| Formula | Functional | Shortest film–substrate distance [Å] |
|---|---|---|
| MgAl2Se4(0001) [R-3m] on a LaOF(101) [P4/nmm] substrate | ML-r2SCAN+rVV10 | 3.10 |
| LaB6(111) [Pm-3m] on a SrSb2O6(11-20) [P-31m] substrate | ML-r2SCAN+rVV10 | 1.40 |
| Fm-3m ThSe(100) on C2/c SrSiO3(10-1) | ML-r2SCAN+rVV10 | 2.30 |
| YFeO3(001) [Pnma] on a BaTiO3(100) [P4mm] substrate | ML-r2SCAN+rVV10 | 1.90 |